Estimates for ideal, clean interfaces

cubic AcH<sub>2</sub>(110) deposited on hexagonal K<sub>3</sub>Sb(10-10); surrogate r²SCAN+rVV10 (remark: this method failed a lab check: work of separation); interface separation energy: 0.49 J m⁻²
fcc Au(110) deposited on cubic HfW<sub>2</sub>(110); surrogate r²SCAN+rVV10; interface separation energy: 4.37 J m⁻²
orthorhombic HfSi(110) deposited on hexagonal TiB<sub>2</sub>(0001); surrogate r²SCAN+rVV10; interface separation energy: 4.13 J m⁻²
AlB2-type YSi<sub>2</sub>(10-10) deposited on orthorhombic LaInO<sub>3</sub>(100); surrogate r²SCAN+rVV10 (remark: this method failed a lab check: work of separation); interface separation energy: 1.24 J m⁻²
Fd-3m YRh2(100) on Pm-3m Pd3Sn(100); surrogate r²SCAN+rVV10; interface separation energy: 3.58 J m⁻²
rhombohedral Pd<sub>20</sub>Te<sub>7</sub>(01-12) deposited on cubic Ge(100); surrogate r²SCAN+rVV10 (remark: this method failed a lab check: work of separation); interface separation energy: 2.04 J m⁻²
SnO(001) covered by Pt(111); surrogate r²SCAN+rVV10 (remark: this method failed a lab check: a work of adhesion's change between two substrates); work of interfacial separation per unit area: 2.3 J m⁻²
α-Bi<sub>2</sub>Ti<sub>4</sub>O<sub>11</sub>(201) deposited on rhombohedral YOF(0001); surrogate r²SCAN+rVV10; interface separation energy: 0.68 J m⁻²
hexagonal LaSeF(10-12) deposited on cubic BaF<sub>2</sub>(111); surrogate r²SCAN+rVV10; interface separation energy: 0.78 J m⁻²
hexagonal WN(0001) deposited on body-centered tetragonal In(101); surrogate r²SCAN+rVV10; interface separation energy: 3.05 J m⁻²
tetragonal Nb<sub>4</sub>N<sub>5</sub>(100) deposited on orthorhombic YSi(001); surrogate r²SCAN+rVV10; interface separation energy: 2.04 J m⁻²
P63/mmc Mo2GaC(0001) on R-3m RbDyO2(0001); surrogate r²SCAN+rVV10 (remark: this method failed a lab check: work of separation); interface separation energy: 0.42 J m⁻²
orthorhombic Ni<sub>3</sub>B(001) deposited on orthorhombic AlGaN<sub>2</sub>(010) [wurtzite (10-10)]; surrogate r²SCAN+rVV10 (remark: this method failed a lab check: work of separation); interface separation energy: 3.65 J m⁻²
CsCl-type PrHg(110) deposited on trigonal TiTe<sub>2</sub>(0001); surrogate r²SCAN+rVV10; interface separation energy: 1.29 J m⁻²
fcc Al(110) deposited on rhombohedral KHoS<sub>2</sub>(10-14); surrogate r²SCAN+rVV10 (remark: this method failed a lab check: work of separation); interface separation energy: 0.89 J m⁻²
orthorhombic Co<sub>2</sub>Si(100) deposited on tetragonal RuIn<sub>3</sub>(001); surrogate r²SCAN+rVV10 (remark: this method failed a lab check: work of separation); interface separation energy: 2.95 J m⁻²
Cmce CoGe2(110) on Pa-3 PdAs2(110); surrogate r²SCAN+rVV10; interface separation energy: 2.46 J m⁻²
hexagonal Ru(0001) deposited on TiO<sub>2</sub>(101) [P4<sub>2</sub>/mnm]; surrogate r²SCAN+rVV10 (remark: this method failed a lab check: work of separation); interface separation energy: 1.77 J m⁻²
Pm-3m ZrIr3(100) on I-4 Ni3P(110); surrogate r²SCAN+rVV10; interface separation energy: 3.81 J m⁻²
rock-salt LiI(100) deposited on cubic NaBr(100); surrogate r²SCAN+rVV10; interface separation energy: 0.42 J m⁻²
cubic TaN(100) deposited on orthorhombic BaAg<sub>2</sub>(011); surrogate r²SCAN+rVV10; interface separation energy: 1.08 J m⁻²
Heusler Co<sub>2</sub>FeSi(111) deposited on monoclinic NbSe<sub>3</sub>(001); surrogate r²SCAN+rVV10; interface separation energy: 1.89 J m⁻²
trigonal Sb<sub>2</sub>Te(0001) deposited on CaCu5-type YCo<sub>5</sub>(0001); surrogate r²SCAN+rVV10; interface separation energy: 2.23 J m⁻²
cubic Nb<sub>3</sub>Sn(110) deposited on cubic ScNiBi(110); surrogate r²SCAN+rVV10 (remark: this method failed a lab check: work of separation); interface separation energy: 2.94 J m⁻²
tetragonal TiAl<sub>3</sub>(001) deposited on anti-ThCr2Si2-type Gd<sub>2</sub>BiO<sub>2</sub>(101); surrogate r²SCAN+rVV10; interface separation energy: 1.75 J m⁻²
fcc Ag(111) deposited on tetragonal Zr<sub>2</sub>Ni(211); surrogate r²SCAN+rVV10; interface separation energy: 2.75 J m⁻²
cubic LaS(100) deposited on cubic Li<sub>2</sub>S(110); surrogate r²SCAN+rVV10 (remark: this method failed a lab check: work of separation); interface separation energy: 0.54 J m⁻²
cubic LaZn(110) deposited on cubic NbC(100); surrogate r²SCAN+rVV10; interface separation energy: 2.25 J m⁻²
cubic HfRu(110) deposited on tetragonal GeO<sub>2</sub>(100); surrogate r²SCAN+rVV10 (remark: this method failed a lab check: work of separation); interface separation energy: 2.53 J m⁻²
Pnma Pd3B(001) on Fd-3m LaPt2(110); surrogate r²SCAN+rVV10; interface separation energy: 2.94 J m⁻²
Fm-3m CaO(100) on Pnma ScAlO3(100); surrogate r²SCAN+rVV10; interface separation energy: 0.95 J m⁻²
Cmcm Zr3AlN(001) on Pnma PtSi(011); surrogate r²SCAN+rVV10; interface separation energy: 3.4 J m⁻²